Estimated by a model fitted to DFT

[ML-estimated HSE06] SiC, interstitially diffusing Hf in the +1 charge state, 3C: diffusion barrier = 1.84 eV